crystal	symmetry	functional	electron effective mass m* [m₀]
RbAg2SbSe4	I222	ML-r2SCAN+rVV10	0.44
Sr2TlN2F	Pnma	ML-r²SCAN	0.33
KLiCeO3	P21/m	ML-r²SCAN	46
magnesium hydrogen selenite	R3	ML-r²SCAN	2.15
Co3CrO8	Pnma	ML-r2SCAN+U	8.5
C18H8Ag3N3O3	C2/c	ML-r2SCAN+rVV10	3.6
BaSnS2	Pmn21	ML-r2SCAN+rVV10	0.39
C7H13CoN6	P21/m	ML-r2SCAN+rVV10	9.7
NaSr2LiCa2Sb2O2	P1	ML-r2SCAN+rVV10	0.34
K2LuF5	Pnma	ML-r²SCAN	0.55
LaCuMnSe3	P21/m	ML-r²SCAN	0.72
Li3GdP2	P-3m1	ML-r²SCAN	0.34